Surrogate-model predictions

formula & symmetry & system & functional & remark & result \\
\hline
4H-SiC & - & Mo$_{\mathrm{i}}$ diffusion, +2 charge state & surrogate r2SCAN meta-GGA & - & migration barrier 2.98 eV \\
orthorhombic HfO$_{2}$ & No. 29 & strontium–phosphorus complex (Sr$_{\mathrm{Hf}}$–P$_{\mathrm{Hf}}$) & estimated HSE06 hybrid DFT & - & complex binding energy for P$_{\mathrm{Hf}}^{-}$ + Sr$_{\mathrm{Hf}}^{2-}$ ⇌ (P$_{\mathrm{Hf}}$-Sr$_{\mathrm{Hf}}$)$^{3-}$ (> 0 is attractive) 0.25 eV \\
wurtzite GaN & No. 186 & gallium–arsenic complex (Ga$_{\mathrm{i}}$–As$_{\mathrm{Ga}}$) & ML-HSE06 hybrid DFT & - & complex binding energy for As$_{\mathrm{Ga}}^{0}$ + Ga$_{\mathrm{i}}^{+}$ ⇌ (As$_{\mathrm{Ga}}$-Ga$_{\mathrm{i}}$)$^{+}$ (> 0 is attractive) 1.63 eV \\
diamond cubic Si & Fd-3m & Se on Si's site next to interstitial Fe & ML-HSE06 hybrid DFT & - & complex binding energy for Fermi energy at the conduction band edge (> 0 is attractive) 0.57 eV \\
α-Al2O3 & R-3c & interstitial Cl next to interstitial Fe & ML-HSE06 hybrid DFT & shallow levels aren't counted & charge-state transition level (3+/2+) referenced to the VBM 2.27 eV \\
beta-Ga$_{2}$O$_{3}$ & - & lithium–tantalum complex (Li$_{\mathrm{i}}$–Ta$_{\mathrm{Ga}}$) & ML-predicted HSE06 hybrid DFT & - & complex binding energy for Ta$_{\mathrm{Ga}}^{+}$ + Li$_{\mathrm{i}}^{+}$ ⇌ (Ta$_{\mathrm{Ga}}$-Li$_{\mathrm{i}}$)$^{2+}$ (> 0 is attractive) -0.35 eV \\